- Cd0.25Zn0.75Te/Cd0.1875Zn0.8125Te heterojunction on GaAs0.6875Sb0.3125(110): ML-HSE06 + SOC (remark: this method failed a lab check) conduction-band offset (Zn0.8125Cd0.1875Te minus Zn0.75Cd0.25Te) 0.07 eV
- Zr3Mn2Ni (P4/mmm), (100) surface: ML-RPBE RPBE ΔE_ads(*H) -0.71 eV
- orthorhombic Bi3SbS6 (Cmmm): ML-r2SCAN+rVV10 enthalpy of formation -0.33 eV/atom
- orthorhombic Y4LaSe6 (Cmmm): ML-r2SCAN+rVV10 enthalpy of formation -2.17 eV/atom
- tetragonal PdTb2BaO5 (P4/mbm): ML-DFT-r2SCAN static dielectric constant κ 22.7
- LuSrGe (P63mc): ML-DFT-HSE06 estimated band-gap energy 0.00 eV
- Zr2HfPt2 (C2/m): ML-DFT-r2SCAN Drude plasma frequency 3.08 eV
- hexagonal WS2 (0001) on top of cubic C (111): ML-r2SCAN+rVV10 with HSE06 band edges valence-band offset (WS2 minus C) 1.21 eV